Task: estimate the ML-r2SCAN meta-GGA result for Mn$_7$Mo$_4$Ni$_{42}$SiV$_{14}$ (C2/m).
Answer: lowest plasma frequency 1.36 eV

Task: estimate the ML-r2SCAN+rVV10 result for orthorhombic perovskite-structured CaTiO$_3$(100) covered by Rh(111).
Answer: spacing 1.84 Å

Q: What does ML-r2SCAN meta-GGA give for AlGaGeInTe$_6$ (Amm2)?
A: The elastic constant (C11) is 49 GPa.

Task: estimate the ML-r2SCAN meta-GGA result for Ge$_4$LaPt$_2$Sr (P$\bar{4}$2m).
Answer: absorption of a small sphere in water (700 to 1350 nm) 7.12 μm²/μm³

Q: What does ML-r2SCAN+rVV10 give for Bi$_6$CuTe$_{10}$ (R$\bar{3}$m)?
A: The hydrostatic bulk modulus is 31 GPa.

Q: What does ML-r2SCAN meta-GGA give for CoNiIr (Imm2)?
A: The volume is 12.1 Å³/atom.

Q: What does ML-r2SCAN meta-GGA give for CGe$_3$La$_5$ (P6$_3$/mcm)?
A: The sunlight absorbed by an opaque piece is 53.9 %.

Task: estimate the ML-r2SCAN meta-GGA result for Li$_3$O$_{12}$W$_2$Y$_3$ (C2).
Answer: hole Frohlich coupling 6.9

Task: estimate the ML-r2SCAN meta-GGA result for Al$_4$BaBi$_2$O$_{10}$ (P2$_1$/c).
Answer: elastic constant (C66) 38.9 GPa

Task: estimate the ML-r2SCAN meta-GGA result for AgBaZn$_4$ (F$\bar{4}$3m).
Answer: unscreened plasma energy of free electrons 4.46 eV

Q: What does ML-r2SCAN+rVV10 give for Ac$_2$Hf$_2$O$_5$Te$_2$ (I4/mmm) (300 K)?
A: The frequency below which heat is carried (90%) is 190 cm-1.

Task: estimate the ML-r2SCAN+rVV10 with HSE06 band edges result for cubic ScAs(100) deposited on cubic CeO$_2$(111) (remark: this method failed a lab check).
Answer: hole barrier 2.71 eV